Estimates, from a fitted model

Columns: ML-estimated elastic constant C13 [gigapascals]; ML-estimated Debye temperature θ_D [K]; ML-estimated formation enthalpy per atom [eV/atom]; ML-estimated thermal conductivity λ [W m⁻¹ K⁻¹]
potassium vanadium rhodium oxide K5V2Rh3O12 | 40.7 300 -1.87 2.0
Dy0.8Tb0.2 | 25.0 170 -0.06 8.0
cerium iron silicide CeFe2Si2 | 70 400 -0.60 6.4
niobium tantalum sulfide Nb0.08Ta0.92S2 | 11.0 250 -1.19 11
ordered Ag2Te0.5S2.5 | 39.2 190 -0.11 3.3
silver phosphide AgP3 | 43.8 320 -0.07 2.5
KHSeO4 | 15.0 270 -1.27 1.3
Rb4Eu2VF15 | 20.9 230 -3.52 1.4
Mo5SiC2 | 199 500 -0.23 18
Mg0.1Fe0.9CO3 [R-3c] | 77 520 -1.64 4.0
H1.25F0.75 [P63/mmc] | 4.30 240 -1.22 3.7
Zn0.95Mn0.05O2H2 | 26.7 350 -1.36 5.6
CaAg2O2 | 71 260 -1.41 2.1
V-Cu compound V3Cu2 | 122 400 0.03 20
chromium germanide CrGe2 | 59 470 -0.04 3.9
lanthanum cadmium oxide La2CdO4 | 71 340 -3.02 2.4
AlSc2NO6 | 89 600 -2.95 4.2
CuCeAsO | 58 300 -1.96 2.5
Ag5Yb | 63 210 -0.17 75
Ho-Er compound Ho0.8Er0.2 | 23.7 180 -0.09 9